ML estimates for known or invented materials:

Within ML-r2SCAN meta-GGA, NbTa4Ga (space group F-43m) is found to have an E_form of -0.01 eV per atom.
Within ML-r2SCAN meta-GGA, Ni6Ir2Zn (space group C2/m) is found to have an E_form of -0.02 eV per atom.